Estimates, from a fitted model

For each compound: ML-estimated band gap [electronvolts]; ML-estimated formation enthalpy [eV/atom]; ML-estimated bulk modulus B [GPa]; ML-estimated Young's modulus [GPa]
Li2BeSiTe4: 2.10 -0.60 33.3 35.7
Be3Li6Cs3Sb5: 1.28 -0.50 25.0 42.9
CsPbBr1.66Cl1.34: 2.55 -1.53 17.7 20.8
OsCa2SbO6: 0.81 -2.23 158 174
CuGa0.7Al0.3O2: 2.65 -1.82 191 180
WO1.54F1.46: 1.84 -2.32 82 135
Ag2B12Ni2O21: 3.73 -2.33 154 173
K2HgSe2O6: 3.76 -1.27 35.4 41.8
Ag2Rb2GeSe4: 2.14 -0.72 21.3 27.0
Bi0.7Sb1.3Te2S: 0.33 -0.19 41.9 49.0
Pr2Te2Se: 1.07 -1.86 54 68
Cs4SnI6: 3.06 -1.42 9.3 12.9
CuFe2CdO5: 1.82 -1.40 150 141
ZnGaS4B: 3.70 -0.82 61 91
IBr3: 1.80 -0.16 8.6 13.9
Zn0.99Cd0.01O: 3.18 -1.80 140 116
SnAg2CdS4: 1.82 -0.43 51 41.3
tetragonal Ba0.94Ca0.06O2 (P4_2/mnm): 3.92 -2.23 77 85
triclinic Pb3GaCl9H2O (P-1): 4.02 -1.23 21.7 22.0
Mg2SbN3 (P63mc): 2.75 -0.55 116 161
Sm3Si2Br3O7: 5.52 -3.25 74 95
Rb3In0.7B0.3S3: 3.00 -1.24 18.9 20.5
K0.98Cs0.02Br: 7.20 -2.04 15.0 18.8
ZnRb2Ge3S8: 3.23 -0.86 23.3 33.4